None of the values below was calculated or measured; each is a machine-learned estimate of what the named method would yield. Some random noise has been added.

For the relaxed work of separation (cost per unit area of detaching the film, with the impurity on the more favourable face) of PdCoO2(01-12) (delafossite structure) coated with Sn(100), with F at a coverage of 2/3 ML at the boundary (remark: this method has passed no lab check, and failed one on pairs that react), estimated r2SCAN+rVV10 yields 1.3 J/m2.
The value we adopt for the estimated r2SCAN relaxed interfacial work of separation of Pd(001) bonded to fluorite-type CdF2(111) with 7.2 atoms of B per square nanometre in between (remark: not checked against measurements) is 0.51 J/m2.
For reference, the estimated r2SCAN+rVV10 work of separation for ζ-Fe2N-type Mo2C(111) covered first with F at a coverage of 0.12 ML and then with Cu(001) (remark: this method has passed no lab check, and failed one on pairs that react) is about 2.5 J/m².
For TiAl(101) on Pd-ended PdCoO2(0001) (delafossite structure) with an amount of C equivalent to 0.60 ML trapped beneath the film (remark: this method has passed no lab check, and failed one on pairs that react), the relaxed separation energy per unit area expected from estimated r2SCAN+rVV10 is about 4.3 J/m2.
We report the estimated r2SCAN+rVV10 relaxed film-substrate work of separation for the Ir(111)/ReB2(10-10) (rhenium diboride structure) interface with H impurities at 9.3e14 cm⁻² (remark: this method has passed no lab check, and failed one on pairs that react) as 2.66 J/m².
For Mg(0001) in contact with W-ended WC(0001) (tungsten carbide structure) across an interface containing F at 1/4 monolayer coverage (remark: this method has passed no lab check, and failed one on pairs that react), the relaxed film-substrate work of separation expected from estimated r2SCAN+rVV10 is about 2.4 J/m².
